Machine-learning estimates for known or invented materials:

an ML model of a learned potential predicts that amorphous Ge49Si14S26Te11 has a density of 3.9 g/cm³.

ML-RPBE gives a (10-10)-oriented surface of Zr5Sn3Ge [#193] an adsorption energy of O by RPBE of -2.3 eV.

ML-r2SCAN with HSE06's shift gives melt-quenched amorphous AlCaSiOxNy (Al:Ca:Si = 79:12:9, O:N = 80:20) (remark: a learned potential made the glass; this method failed a lab check) an estimated Tauc gap of 5.0 eV.

ML-HSE06 + SOC gives the Ga0.4375In0.5625As/GaSb0.1875As0.8125 heterojunction grown on InP(001) (remark: this method failed a lab check) an electron barrier from the first layer into the second of 0.2 eV.

ML-HSE06 predicts that antimony incorporated on the selenium sublattice (Sb_{Se}) in ScSiSe3 [#148] (remark: further charges may be stable) has a transition level above valence band (0/-1) of 1.4 eV.

ML-HSE06 gives GaH4BrOF4 [#19] an electronic permittivity of 2.3.

ML-r2SCAN gives Sr2GaN2I [#11] (temperature: 300 K) an isotopically pure lattice thermal conductivity of 2.0 W/(m K).

ML-r2SCAN+rVV10 predicts that a (201)-oriented surface of Zr3Ni2 [#127] has a surface energy of 2.1 J/m2.